| formula | symmetry | system | theory | remark | result |
|---|---|---|---|---|---|
| CaAu2Al3 | C2/m, No. 12 | (1 1 1) surface plane | ML-r2SCAN | - | surface energy 1.04 J/m² |
| Nb3Te4S2 | C2/m, No. 12 | - | ML-r²SCAN+rVV10 | - | bulk modulus 35.2 GPa |
| Nb4Ge3 | P-31m, No. 162 | - | ML-r2SCAN | - | predicted band gap 0.00 eV |
| Y5CuS5 | C2/m, No. 12 | - | ML-r2SCAN | - | plasma frequency 2.74 eV |
| Sc3Ru3Ge2B | P-62m, No. 189 | - | ML-PBEsol | - | phonon-limited resistivity at 300 K 38.4 μΩ cm |
| Rb2K3IO6 | C2/m, No. 12 | (1 0 -1) surface plane | ML-r2SCAN | - | surface energy 0.38 J/m² |
| PbTiO3/BaZr0.75Sn0.25O3 on AgTaO3(001) | - | - | an ML model of a dielectric-dependent hybrid with spin–orbit coupling | this method failed a lab check | hole barrier from the first layer into the second 1.47 eV |
| amorphous Al46Si22La18Mg14 oxide | - | - | ML-r2SCAN | a learned potential made the glass | formation energy -3.18 eV/atom |